formula	symmetry	method	result
Pd3Mg	P21/m	ML-r2SCAN meta-GGA	worst-axis ρ_0λ 18.2 ×10⁻¹⁶ Ω m²
Ca2Pd10H	Cmm2	ML-r2SCAN meta-GGA	formation enthalpy with spin-orbit coupling -0.39 eV atom⁻¹